Estimates from a network trained on simulations for materials that may not exist:

At the ML-r2SCAN level, strontium gallate (Fd3̄m) (temperature: 300 K) shows an upper cut-off frequency enclosing 90% of the integrated spectral thermal conductivity κ(ω) of 224 cm⁻¹.
At the ML-r²SCAN+U level, VPO4 (P21/c) (at 300 K) shows an upper cut-off frequency enclosing 90% of the integrated spectral thermal conductivity κ(ω) of 232 cm⁻¹.
According to ML-r2SCAN, SmScS₃ (I4̄m2) (temperature: 300 K) has an upper cut-off frequency enclosing 90% of the integrated spectral thermal conductivity κ(ω) of 213 cm⁻¹.
According to ML-r2SCAN, MgHf(BO₃)₂ (R3̄) (temperature: 300 K) has an upper cut-off frequency enclosing 90% of the integrated spectral thermal conductivity κ(ω) of 207 cm⁻¹.